ML estimates for known or invented materials (not simulated directly):

crystal  method  interfacial energy γ [J/m²]
rhenium on top of aluminum arsenide (001)  ML-r2SCAN  1.70
Ru2B3 on BAs(001)  ML-r2SCAN  1.47
W5Si3 on Si(110), with segregated As  ML-r2SCAN  1.31
Er on 3C-SiC(001)  ML-r2SCAN  0.81